Machine-learning estimates, not calculations

According to ML-predicted HSE06, Ga at a C site next to the Si vacancy in 4H-SiC (remark: shallow levels aren't counted) has a ε(-1/-2) referenced to the valence band edge of 2.27 eV. According to ML-HSE06, migration of interstitial Hf in ZrSiO4 (I41/amd) (zircon-type, charge +4) has a rate-limiting migration barrier of 1.16 eV. At the estimated r2SCAN level, Mo(i) carrying total charge +4 in AlN (wurtzite) shows an energy barrier for diffusion (excluding formation) of 2.16 eV. According to estimated HSE, vanadium in an interstitial position adjacent to a substitutional Al atom in Si (remark: shallow levels aren't counted) has a (2+/1+) CTL above the VBM of 0.02 eV. At the surrogate HSE06 level, the Co_i-H_i complex in CaF2 (Fm-3m) shows an energy released by the reaction Co_i(+1) + H_i(-1) → Co_i–H_i(0) of 1.18 eV. According to ML-HSE06, a V_Si vacancy next to a Cu interstitial in α-quartz SiO2 has a binding energy for E_F pinned at the conduction band's bottom of 1.54 eV. At the estimated HSE06 level, F on O's site next to interstitial Li in m-HfO2 (remark: shallow levels aren't counted) shows a 0/-2 thermodynamic level (from VBM) of 5.61 eV. At the ML-HSE06 level, N-site I with an adjacent N vacancy carrying total charge +3 in BN (hexagonal) shows a migration barrier of 5.47 eV. At the ML-HSE06 level, the As_Zn-Cu_Zn complex in wurtzite ZnO (P63mc) (remark: shallow levels aren't counted) shows a transition level above valence band (+3/+2) of 1.07 eV. At the ML-predicted HSE06 level, Se replacing an As atom beside Mo in place of one Ga atom in zinc-blende GaAs shows a binding energy (positive if they attract) (Mo_Ga(-1) + Se_As(+1) → Mo_Ga–Se_As(0)) of 0.72 eV. According to estimated DFT-r2SCAN, vanadium migration by the interstitial mechanism in C (Fd-3m) (diamond-cubic, charge +2) has a migration barrier of 2.45 eV. According to ML-estimated HSE06, a complex of Zr substituting for Ga and Cu substituting for Ga at nearest-neighbour separation in beta-Ga2O3 (remark: shallow levels aren't counted) has a +1/0 level, VBM-referenced of 1.3 eV. At the estimated HSE06 level, interstitial Cr beside substitutional O on the N sublattice in orthorhombic Si2N2O shows a charge-conserving binding energy for O_N(+1) + Cr_i(0) → O_N–Cr_i(+1) of 0.99 eV. At the ML-estimated HSE06 level, diffusing Pd interstitials, q = 0 in ZnTe (F-43m) (zinc-blende) shows a rate-limiting migration barrier of 0.4 eV. According to ML-estimated HSE06, Sn on W's site next to Ti on W's site in 2H-WSe2 (P63/mmc) has a binding energy in the neutral charge state of 0.07 eV. According to ML-estimated HSE06, Sr on Zr's site next to interstitial O in monoclinic ZrO2 (P21/c) has a binding energy (positive if they attract) (Fermi level at the host's own trapped hole's level) of 0.2 eV.